Surrogate-model predictions for real and hypothetical materials (not simulated directly)

With ML-r²SCAN, we obtain for Ce1 H1 S3 [Pm-3m, no. 221] a shear modulus of 22 GPa.
Calculations on a film of Ti2N on diamond(111) with ML-r²SCAN with HSE06 band edges (remark: this method failed a lab check) yield an electron barrier of 4.2 eV.
Calculations on K(H2SeO3)(HSeO3) [Pc] with ML-HSE06 yield an electronic permittivity of 2.7.
With ML-r²SCAN, we obtain for Sc2RhAg [Fm-3m] a plasma frequency of 5.6 eV.
Calculations on a Cu2 F5(10-2) slab [P-1, no. 2] (from the bulk band edges) with ML-r²SCAN yield an ionization energy of 8.4 eV.
Calculations on amorphous Zr69Ba31 oxide with ML-r²SCAN with HSE06's shift (remark: a learned potential made the glass; this method failed a lab check) yield a predicted Tauc gap of 5.2 eV.
With ML-DD-RSH-CAM, we obtain for the Cu_{Cd} defect in stannite copper cadmium germanium sulfide (remark: further charges may be stable) a transition level above valence band (0/-1) of 0.9 eV.
With ML-r²SCAN, we obtain for Hf2CuZn [P4/mmm] a plasma frequency of 4.0 eV.